Predictions of a model fitted to DFT for possibly hypothetical materials (not first-principles results):

## La<sub>4</sub>Ti<sub>5</sub>B<sub>4</sub>O<sub>22</sub> [C2/m, no. 12]
ML-r²SCAN+U and PBEsol+U results
electronic dielectric constant: 5.0

## Y<sub>3</sub>Li<sub>4</sub>InS<sub>8</sub> [R-3m, no. 166]
ML-r²SCAN+rVV10 results
remark: without LO-TO splitting
highest phonon wavenumber at q = 0 (without LO–TO splitting): 341 1/cm